Estimates, from a fitted model

For each compound: ML-estimated C44 [GPa]; ML-estimated room-temperature thermal conductivity [W/(m K)]
Zr5Si4: 93 17.0
Be2Si0.99Ge0.01O4: 92 18.5
Sr3Rh: 8.4 5.1
Ta0.98Re0.02: 82 43.6
Ge0.7Sn0.3: 44.1 7.8